Machine-learning estimates for materials that may not exist (not simulated directly).

compound, symmetry, theory, P(E_F) [%]
ScCuZn2, Fm-3m, ML-r2SCAN, 5